Machine-learning estimates, not calculations

HfO2 in Pca21, Ti on Hf's site next to interstitial K | ML-predicted hybrid DFT (HSE06) (remark: shallow levels aren't counted) | E(-/0) - E$_{VBM}$: 4.95 eV